Estimated by a model fitted to DFT

ML-estimated r²SCAN+rVV10 predicts that I4/mcm Ba3SiO5(110) on Cmc21 Zn2PN3(100) has a work of separation of 1.65 J/m². ML-estimated r²SCAN+rVV10 gives Os(0001) on SrSnO3(001) (orthorhombic perovskite structure) (remark: this method failed a lab check: a work of adhesion's change between two substrates) a work of separation of 2.12 J/m². ML-estimated r²SCAN+rVV10 predicts that a Pm-3n V3Sb(110)/R3m GeTe(11-20) stack (remark: this method failed a lab check: work of separation) has a work of separation of 3.66 J/m². ML-estimated r²SCAN+rVV10 predicts that a P63/mcm Zr5Si3(10-10)/Pnma Ni2Si(100) stack has a work of separation of 4.38 J/m². ML-estimated r²SCAN+rVV10 predicts that a P-3m1 Ti2O(10-10)/P-3m1 Ag2F(01-11) stack has a work of separation of 3.93 J/m². ML-estimated r²SCAN+rVV10 gives an Im-3m K(110)/Fd-3m YIr2(111) stack a work of separation of 1.17 J/m². ML-estimated r²SCAN+rVV10 gives Fm-3m TbTe(100) on Fm-3m KCl(100) (remark: this method failed a lab check: work of separation) a work of separation of 0.45 J/m². ML-estimated r²SCAN+rVV10 predicts that a P42/mnm SnO2(100)/P4/nmm BiOCl(001) stack has a work of separation of 0.23 J/m². ML-estimated r²SCAN+rVV10 predicts that a P63/mmc TaS2(0001)/I4/mmm WSi2(110) stack has a work of separation of 1.33 J/m². ML-estimated r²SCAN+rVV10 gives a P4/mmm MnPd(001)/Pnma SrHfO3(010) stack (remark: this method failed a lab check: work of separation) a work of separation of 1.67 J/m². ML-estimated r²SCAN+rVV10 predicts that a R-3m Ba3P2O8(0001)/R-3 NaBiO3(0001) stack has a work of separation of 1.04 J/m². ML-estimated r²SCAN+rVV10 predicts that a Fm-3m Pt(110)/I41/a CaZnF4(112) stack (remark: this method failed a lab check: work of separation) has a work of separation of 0.81 J/m². ML-estimated r²SCAN+rVV10 predicts that an I-42d CuInSe2(110)/P42/nmc Zn3P2(100) stack has a work of separation of 1.24 J/m². ML-estimated r²SCAN+rVV10 predicts that a Cmcm NbB(001)/P-4m2 Si3Ge(112) [diamond structure (110)] stack (remark: this method failed a lab check: work of separation) has a work of separation of 3.21 J/m². ML-estimated r²SCAN+rVV10 gives a P63/mmc LiNbO2(0001)/P41212 SiO2(101) stack a work of separation of 1.83 J/m². ML-estimated r²SCAN+rVV10 gives Fm-3m NiSi2(111) on P6222 NbGe2(0001) a work of separation of 2.4 J/m². ML-estimated r²SCAN+rVV10 gives a R-3c Ni3C(11-23)/Immm Li2PdO2(001) stack (remark: this method failed a lab check: work of separation) a work of separation of 1.14 J/m². ML-estimated r²SCAN+rVV10 gives a Cmcm BaPd(010)/P4/nmm LiOH(001) stack (remark: this method failed a lab check: work of separation) a work of separation of 0.61 J/m². ML-estimated r²SCAN+rVV10 gives a Nb(110) coating on TaN-terminated Ta2N(10−11) (ε-Fe2N structure) (remark: this method has passed no lab check, and failed one on pairs that react) a work of separation of 3.52 J/m². ML-estimated r²SCAN+rVV10 predicts that Fm-3m CaO(100) on P42/mnm RuIn3(101) has a work of separation of 0.73 J/m². ML-estimated r²SCAN+rVV10 predicts that a Fm-3m Rb2TeCl6(111)/P-3m1 CaCd2P2(0001) stack has a work of separation of 0.44 J/m². ML-estimated r²SCAN+rVV10 gives a Ce(001) coating on MoC(10−10) (tungsten carbide structure) (remark: this method has passed no lab check, and failed one on pairs that react) a work of separation of 4.19 J/m². ML-estimated r²SCAN+rVV10 gives an Im-3m Na(100)/Fm-3m HfC(100) stack a work of separation of 0.85 J/m². ML-estimated r²SCAN+rVV10 predicts that a Fm-3m SnTe(100)/I-42d SiO2(110) stack has a work of separation of 0.78 J/m².